Crystal & Functional & Remark & Formation energy [eV/atom] \\
\hline
amorphous InGeMgO$_x$ (In:Ge:Mg = 67:20:13) & ML-r2SCAN+rVV10 & a learned potential made the glass & -1.90 \\
amorphous Pt–Zr (56 at.% Pt and 44 at.% Zr) & ML-r2SCAN meta-GGA & a learned potential made the glass & -1.00 \\
amorphous SnTiInO$_x$ (Sn:Ti:In = 53:24:23) & ML-r2SCAN+rVV10 & a learned potential made the glass & -2.14 \\
amorphous Zr50La37S13 oxide & ML-r2SCAN+rVV10 & a learned potential made the glass & -3.55 \\
amorphous TaBaO$_x$ (Ta:Ba = 74:26) & ML-r2SCAN+rVV10 & a learned potential made the glass & -3.17 \\
amorphous Zr78Pd22 at 2.547 g/cm³ & ML-r2SCAN+rVV10 & a learned potential made the glass & -0.16 \\
amorphous Bi–N–H (28 at.% Bi, 33 at.% N and 39 at.% H, ρ = 2.530 g/cm³) & ML-r2SCAN+rVV10 & a learned potential made the glass & -0.01 \\
amorphous Fe–Co–Ta–B (50 at.% Fe, 27 at.% Co, 11 at.% Ta and 12 at.% B) & ML-r2SCAN meta-GGA & a learned potential made the glass & 0.04 \\
amorphous Ge19Te58Se23 & ML-r2SCAN+rVV10 & a learned potential made the glass & 0.00 \\
amorphous ZnGeTaO$_x$ (Zn:Ge:Ta = 41:33:26) & ML-r2SCAN+rVV10 & a learned potential made the glass & -2.12 \\
amorphous GaHfNbO$_x$ (Ga:Hf:Nb = 60:34:6) & ML-r2SCAN+rVV10 & a learned potential made the glass & -2.70 \\
amorphous SnZrInGaO$_x$ (Sn:Zr:In:Ga = 45:21:20:14) & ML-r2SCAN+rVV10 & a learned potential made the glass & -2.20 \\
amorphous SiPAlO$_x$ (Si:P:Al = 66:26:8) & ML-r2SCAN+rVV10 & a learned potential made the glass & -2.79 \\
amorphous As13Ga16Se71 & ML-r2SCAN+rVV10 & a learned potential made the glass & -0.21 \\
amorphous Ga–Si–B (6 at.% Ga, 65 at.% Si and 29 at.% B) & ML-r2SCAN meta-GGA & a learned potential made the glass & 0.25 \\
amorphous Si52Ca39Ni9 oxide & ML-r2SCAN+rVV10 & a learned potential made the glass & -3.09 \\
amorphous SnSiInO$_x$ (Sn:Si:In = 70:16:14) & ML-r2SCAN+rVV10 & a learned potential made the glass & -1.92 \\
amorphous Zn-In-Sn-O (cation ratio Zn:In:Sn = 57:36:7) & ML-r2SCAN+rVV10 & a learned potential made the glass & -1.65 \\
amorphous B90Hf10 & ML-r2SCAN meta-GGA & a learned potential made the glass & -0.15 \\
amorphous Si$_{0.39}$B$_{0.61}$:H (18 at.% H, ρ = 2.308 g/cm³) & ML-r2SCAN+rVV10 & a learned potential made the glass & 0.21 \\
amorphous CaHfTiO$_x$ (Ca:Hf:Ti = 53:42:5) & ML-r2SCAN+rVV10 & a learned potential made the glass & -3.48 \\
amorphous Ti17Sb36Mg18Ga29 & ML-r2SCAN meta-GGA & a learned potential made the glass & -0.09 \\
amorphous Ge–Te–Se (54 at.% Ge, 32 at.% Te and 14 at.% Se) & ML-r2SCAN+rVV10 & a learned potential made the glass & 0.04 \\
amorphous ZnSnMgGaO$_x$ (Zn:Sn:Mg:Ga = 42:26:19:13) & ML-r2SCAN+rVV10 & a learned potential made the glass & -1.91 \\